* Te2MoMnOs4B2 (P4/mbm): ML-DFT (PBEsol) estimated Eg 0.00 eV